Surrogate-model predictions

## C (001) (diamond structure)–K (110) interface
ML-predicted r²SCAN+rVV10 results
remark: this method failed its lab check
separation work: 1 J/m2

## hexagonal Nb2GaC (0001)/SiC (110) (F-43m) junction
ML-predicted r²SCAN+rVV10 results
remark: this method failed a lab check: work of separation
ideal work of separation (W_sep): 4.32 J/m2

## hexagonal Pt2Ge (11-21)/face-centered cubic Pt (111) junction
ML-predicted r²SCAN+rVV10 results
ideal work of separation (W_sep): 3.23 J/m2

## KBr (110) (rock salt type)–Mo (110) interface
ML-predicted r²SCAN+rVV10 results
remark: this method failed a lab check: a work of adhesion's change between two substrates
separation work: 0.6 J/m2